Properties predicted by machine learning (not calculations).

an Ag (110) contact to SnSe$_{2}$ monolayer was studied in ML-r2SCAN+rVV10, where its unrelaxed work of adhesion equals 1.1 J m⁻².
Within ML-r2SCAN with HSE06 band edges, TaSn$_{2}$ in contact with Ge (111) (remark: this method failed a lab check) is found to have an E$_{c}$ − E$_{F}$ at the interface of 0.7 eV.
wurtz-stannite Cu$_{2}$CdSiSe$_{4}$ was studied in ML-r²SCAN, where its electron effective mass m* equals 0.13 mₑ.
Within ML-HSE06, a (122)-oriented orthorhombic Li$_{2}$ZnGeTe$_{4}$ surface (space group Pmn2$_{1}$) (from the bulk band edges) is found to have an IP of 5.6 eV.
Within ML-r²SCAN, IrSi on amorphous SiO2 (remark: a learned potential made the glass) is found to have an unrelaxed W$_{sep}$ of 0.6 J m⁻².
Within ML-r2SCAN+rVV10 with HSE06 band edges, a tetragonal Ta$_{2}$Si (211) contact on cubic GaSb (110) (remark: this method failed a lab check) is found to have an E$_{c}$ − E$_{F}$ at the interface of 0.4 eV.
Within ML-r2SCAN+rVV10, Cu3HgSeS7 (space group Imma) is found to have a shear modulus μ of 23 GPa.
The (001) surface of Ca6Sn2PbC6 (space group I212121) was studied in ML-r²SCAN, where its surface energy per unit area equals 0.7 J m⁻².
Rb2V2Co4HgCS10 (space group I-42m) was studied in ML-r2SCAN+rVV10, where its static ε$_{r}$ equals 9.
monoclinic BaBe$_{7}$ZnAs$_{2}$P$_{4}$ (space group C2) was studied in ML-r2SCAN and r2SCAN+rVV10, where its static ε$_{r}$ equals 17.
Within ML-HSE06+SOC, GaSb/In0.875Al0.125As0.8125Sb0.1875 on In0.375Al0.625Sb(110) (remark: this method failed a lab check) is found to have a valence band offset ΔE$_{v}$ (positive if lower in the second layer) of 0.4 eV.
Within ML-r2SCAN+rVV10, Cs14Sc2Hg21S33 (space group F-43m) is found to have a bulk modulus of 29 GPa.